Surrogate-model predictions

Ba<sub>3</sub>As<sub>2</sub>O<sub>8</sub>(01-12) [R-3m] on a KErS<sub>2</sub>(10-14) [R-3m] substrate by ML-predicted r2SCAN+rVV10 -> interface separation energy 0.63 J/m2
PtTe<sub>2</sub>(0001) [P-3m1] on an IrO<sub>2</sub>(101) [P4<sub>2</sub>/mnm] substrate by ML-predicted r2SCAN+rVV10 -> interface separation energy 0.86 J/m2
BaSrTi<sub>2</sub>O<sub>6</sub>(110) [I4mm] [perovskite (100)] on a FeS<sub>2</sub>(100) [Pa-3] substrate by ML-predicted r2SCAN+rVV10 -> interface separation energy 0.8 J/m2
TiAl(101)/NiSi<sub>2</sub>(110) (fluorite structure) by ML-predicted r2SCAN+rVV10 (remark: this method has passed no lab check, and failed one on pairs that react) -> work of interfacial separation per unit area 3.1 J/m2
CaZn<sub>2</sub>As<sub>2</sub>(0001) [P-3m1] on a ZrO<sub>2</sub>(111) [Fm-3m] substrate by ML-predicted r2SCAN+rVV10 -> interface separation energy 0.59 J/m2
V<sub>3</sub>B<sub>2</sub>(110) [P4/mbm] on a Cs<sub>2</sub>P<sub>3</sub>(100) [Fmmm] substrate by ML-predicted r2SCAN+rVV10 (remark: this method failed a lab check: work of separation) -> interface separation energy 2.16 J/m2
ScGe(001) [Cmcm] on an AgI(110) [F-43m] substrate by ML-predicted r2SCAN+rVV10 (remark: this method failed a lab check: work of separation) -> interface separation energy 0.99 J/m2
GaN(110) [F-43m] on a BeF<sub>2</sub>(10-11) [P3<sub>1</sub>21] substrate by ML-predicted r2SCAN+rVV10 -> interface separation energy 1.02 J/m2